Machine-learning estimates for real and hypothetical materials (not first-principles results):

Calculations on EuMg3Hf3 (Pc) with ML-r2SCAN yield a predicted band gap of 0.00 eV.
Calculations on Ta3Ir3Bi2 (Cm) with ML-HSE06 yield a predicted band gap of 0.00 eV.